Estimates, from a fitted model

Table. ML-estimated Poisson's ratio.
Sn$_{0.97}$Sb$_{0.03}$ = 0.33
La$_{3}$Tb$_{5}$O$_{12}$ (I2$_{1}$2$_{1}$2$_{1}$) = 0.31
MnFeCl = 0.26
Gd$_{2}$CS = 0.23
CuYSe$_{2}$ = 0.30
Ni3ZnO2 = 0.35
HfNb$_{2}$ = 0.40
SmAlCo$_{4}$ = 0.32